Task: estimate the ML-r2SCAN meta-GGA result for Zn5P2Se2 (space group P-4m2).
Answer: r2SCAN-calculated ε_inf 9.1

Q: What does ML-r2SCAN+U give for CoV5(PO4)6 (space group P1)?
A: The effective mass (holes) is 21.3 m_0.

Task: estimate the ML-HSE06 + spin-orbit coupling result for In0.25Ga0.75As/GaP on InP(001) (remark: this method failed a lab check).
Answer: conduction band discontinuity ΔE_c (positive if higher in the second layer) 0.29 eV

Task: estimate the ML-r2SCAN+rVV10 with HSE06 band edges result for a substitutional zirconium impurity at the scandium site in ScBiTeS2 (space group P1) (in the growth regime where the defect forms most readily) (remark: further charges may be stable).
Answer: formation energy with the Fermi level at midgap 0.18 eV

Q: What does ML-r2SCAN+rVV10 give for Cu2Ni4SbTe8 (space group R-3m)?
A: The plasma energy is 3.09 eV.

Q: What does ML-r2SCAN meta-GGA give for TiNF (space group P4/nmm) (at 300 K)?
A: The isotopically pure κ_ph is 10.7 W m-1 K-1.

Q: What does ML-HSE06 hybrid DFT give for C3H3N3O3 (space group P-1)?
A: The predicted bandgap is 4.61 eV.

Q: What does an ML model of a learned potential give for amorphous Al20.8Si18.3Y1.6O37.3N21.9?
A: The ρ_mass is 2.96 g/cm3.

Task: estimate the ML-HSE06 hybrid DFT result for amorphous As59Sc41 oxide (remark: a learned potential made the glass).
Answer: predicted E_gap (incl. tail states) 4.82 eV

Q: What does ML-r2SCAN with HSE06 band edges give for a substitutional nitrogen impurity at the germanium site in strontium orthogermanate (space group Pna2_1) (remark: further charges may be stable)?
A: The (+/0) donor level above the valence band is 2.88 eV.

Q: What does ML-r2SCAN+rVV10 give for Ba2TeP3Pd3Se3 (space group P-6m2)?
A: The bulk modulus is 67 GPa.

Q: What does ML-r2SCAN+rVV10 give for RbAuI2 (space group R-3m)?
A: The effective mass (holes) is 2.12 m_0.

Task: estimate the ML-r2SCAN+rVV10 result for amorphous Lu55Al39Ta6 oxide (remark: a learned potential made the glass).
Answer: E-modulus 126 GPa

Q: What does ML-r2SCAN, quasi-harmonic to first order give for Sc2Ni6B (space group R-3m)?
A: The r²SCAN orientation-averaged coefficient of linear thermal expansion at 300 K is 10.7 ×10⁻⁶ K⁻¹.

Task: estimate the ML-r2SCAN+rVV10 with HSE06 band edges result for tetragonal CdZnTe2(001) [zincblende (100)] grown on tetragonal AlInP2(001) [zincblende (100)].
Answer: valence band discontinuity ΔE_v (positive if higher in the film) 0.28 eV

Q: What does ML-HSE06 hybrid DFT give for a tellurium antisite on the nitrogen site in C10H11NTe (space group P-1) (remark: further charges may be stable)?
A: The (+/0) donor level above the valence band is 1.16 eV.